According to ML-HSE06, monoclinic CsHg$_5$Br$_{11}$ (C2/m) has a high-frequency dielectric constant ε$_∞$ of 3.96.

At the ML-evGW0 level, triclinic LiLa$_3$Y$_3$In$_3$Se$_{14}$ (P$\bar{1}$) shows a predicted energy gap of 2.74 eV.

According to ML-r2SCAN, cubic Sc$_3$GaN (Pm$\bar{3}$m) (remark: without LO-TO splitting) has a highest Γ-point phonon frequency of 513 1/cm.

According to ML-r2SCAN, amorphous Co88Mg12 (remark: a learned potential made the glass) has an E$_{form}$ of 0.08 eV per atom.

At the ML-r2SCAN+rVV10 with HSE06 band edges level, IrAs$_3$(110) (Im$\bar{3}$) with an Y$_2$SiO$_5$(10$\bar{1}$) (C2/c) overlayer shows a ΔE$_v$ (film relative to the substrate) of -4.16 eV.

At the ML-r2SCAN level, an amorphous SiO$_2$–HfO$_2$ dielectric stack incorporating a layer of Be–In–O with cation fractions of 50% Be and 50% In (remark: a learned potential made the glass; this method failed a lab check; the HfO2 is largely crystalline) shows a threshold voltage shift of -0.038 V.

At the ML-r2SCAN level, neutral $\mathrm{V_{Ir}}$ in rhombohedral Ir$_2$(SO$_4$)$_3$ (iridium(III) sulfate) (R$\bar{3}$) (at the Ir-rich extreme) shows a ΔE$_f$ of 1.75 eV.

According to ML-r2SCAN, monoclinic Ag$_4$GeTe$_4$ (C2) has a conduction-band effective mass of 0.157 m_0.

At the ML-r2SCAN+rVV10 level, Pnma SrCaSi(100) on Fm-3m SrTe(100) (remark: this method failed a lab check) shows an interfacial work of separation of 0.58 J m-2.

According to an ML model of a dielectric-dependent hybrid + SOC, the Ba$_{0.5}$Pb$_{0.5}$Ti$_{0.75}$Ge$_{0.25}$O$_3$/NaSbO$_3$ heterojunction, pseudomorphic on SrTiO$_3$(001) (remark: this method failed a lab check) has a ΔE$_c$ (second layer relative to the first layer) of -1.04 eV.

According to ML-r2SCAN, a dilute Mn impurity in hexagonal Hf (hafnium) (P6$_3$/mmc) has an impurity solution energy relative to its pure element of 0.42 eV.

According to ML-r2SCAN+U, monoclinic MnGeTeO$_6$ (P2$_1$) has a hole mass of 10.5 m_0.

According to ML-HSE06, trigonal Ca$_2$AtCl$_3$ (P$\bar{3}$m1) has a predicted energy gap of 4.73 eV.

According to ML-r2SCAN+rVV10, a dilute Ru impurity in rhombohedral Sb (antimony) (R$\bar{3}$m) has an impurity solution energy relative to its pure element of 1.32 eV.

According to ML-r2SCAN, the (100) orthorhombic Zr$_3$Cu$_4$P$_3$ surface (Pnma) has an electron work function of 4.09 eV.

At the ML-r2SCAN level, trigonal K$_2$LiSb$_3$O$_9$ (P$\bar{3}$) (remark: without LO-TO splitting) shows a highest Γ-point phonon frequency of 745 1/cm.

At the ML-r2SCAN with HSE06 band edges level, CuZn/Cd$_2$SeTe(001) (remark: this method failed a lab check) shows an n-type SBH of 0.02 eV.

According to ML-r2SCAN+rVV10, melt-quenched amorphous 29.9Al$_2$O$_3$·48.1SiO$_2$·22.1HfO$_2$ (remark: a learned potential made the glass) has an E$_{form}$ of -3.18 eV per atom.

According to ML-r2SCAN+rVV10, melt-quenched amorphous Sb$_{34}$S$_{66}$ (remark: a learned potential made the glass) has an E$_{form}$ of -0.15 eV per atom.

According to ML-r2SCAN, monoclinic Ba$_2$CdGe$_3$ (C2/m) has a bulk modulus K of 42.4 GPa.

At the ML-HSE06 + SOC level, the InAlP (75% In)/InGaAs (25% In) heterojunction, pseudomorphic on In$_{0.5}$Al$_{0.5}$As$_{0.75}$Sb$_{0.25}$(001) (remark: this method failed a lab check) shows a ΔE$_v$ (first layer relative to the second layer) of -0.55 eV.

At the ML-r2SCAN level, cubic Lu$_3$Sb$_5$O$_{12}$ (I$\bar{4}$3m) shows a high-frequency dielectric constant ε$_∞$ of 4.73.

According to ML-r2SCAN, monoclinic K$_2$B$_{12}$F$_{12}$ (potassium dodecafluoro-closo-dodecaborate) (C2/c) has a bulk modulus K of 13.8 GPa.

At the ML-r2SCAN+U level, orthorhombic BaPbF$_4$ (Cmc2$_1$) shows a bulk modulus K of 41.8 GPa.

At the ML-r2SCAN+rVV10 level, monolayer ZrSe2 on VN(100) shows a rigid work of separation of 0.73 J m-2.

According to ML-r2SCAN, NbB on H-terminated diamond(001) has an interfacial energy per unit area (γ$_{int}$) of 3.39 J m-2.

At the ML-r2SCAN with HSE06's shift level, melt-quenched amorphous Hf$_{0.51}$Si$_{0.49}$O$_{1.24}$N$_{0.507}$ (remark: a learned potential made the glass; this method failed a lab check) shows a predicted optical gap E$_{opt}$ from Tauc extrapolation of 4.24 eV.

At the ML-r2SCAN and r2SCAN+rVV10 level, monoclinic Rb$_3$Ce$_2$YS$_6$ (C2/m) shows a high-frequency dielectric constant ε$_∞$ of 4.31.

At the ML-r2SCAN level, the (001) tetragonal Al$_2$WN$_4$ surface (I$\bar{4}$) shows an E$_{vac}$ − E$_{VBM}$ of 5.65 eV.

According to ML-r2SCAN, a crystalline MoTiN$_2$ electrode on ZrO$_2$, with 4.5 O/nm² at the interface (remark: a learned potential made the glass; this method failed a lab check) has an eWF of 5.01 eV.

At the ML-r2SCAN+rVV10 with HSE06 band edges level, Pnma CaSc2O4(001) on I41/amd TiO2(112) shows a ΔE$_v$ (film relative to the substrate) of 0.33 eV.

At the ML-HSE06 level, melt-quenched amorphous 61.6SrO·16.3Al$_2$O$_3$·22.1SiO$_2$ (remark: a learned potential made the glass) shows a predicted energy gap including band tails of 4.83 eV.